Estimates, from a fitted model

For each compound: ML-estimated highest optical phonon frequency [cm⁻¹]; ML-estimated Debye temperature [K]; ML-estimated energy of formation [eV atom⁻¹]; ML-estimated bulk modulus [GPa]
Rb0.25Cs0.75Pb2Br5 (No. 140) 160 110 -1.25 13.2
Ba2HoTaO6 820 430 -3.51 156
Br4Zr 290 130 -1.58 10.6
Ba0.5Sr1.5MoO5 (No. 33) 900 350 -2.82 71
C2CeCsO4 1600 260 -2.17 39.7
LiBiTe2 200 170 -0.54 30.4
HoSbO4 770 420 -2.70 167
Al2GeS4 490 340 -1.02 34.8
FeCo2AsSeO8 940 400 -1.35 83
Eu3Rh5S12 370 290 -1.10 100
KAg3(IrO3)2 670 230 -0.74 107
Ag10Bi3TeF17 420 170 -1.50 46.6
Fe0.17Ge0.98Sn0.02Se2 (No. 164) 310 190 -0.32 29.5
Mg0.13TiMn0.87O3 700 580 -2.88 172
Y0.04Zn0.96O 570 420 -1.88 139
Ta4Pd3Se16 (No. 12) 280 190 -0.63 41.7
Ca0.588Ba0.392Fe4Sb12.08 250 290 -0.20 89
ZnAsSe3 300 200 -0.36 31.9
Cu2Te5WCl3 320 170 -0.41 25.0
Sr5La3ClO9 560 350 -3.33 85
Sr(HO)2 3900 340 -2.01 31.8
NiCoAs 300 330 -0.28 160
Co2FeBO6 1100 600 -1.74 200
CsGe3SbO9 960 380 -1.90 78
Zr0.85Y0.15 (No. 229) 190 260 -0.03 77
NaReS4 490 190 -0.59 21.2
SnAg(PS3)2 (No. 13) 580 210 -0.32 26.0
TcF 400 300 -0.99 82
Zr0.93Se1.88S0.12 290 220 -1.52 36.9
Ge0.93Sn0.07 290 340 -0.01 71
Ca11Zr2N10 640 470 -1.24 89
Zn2P2O5S 1100 350 -1.94 55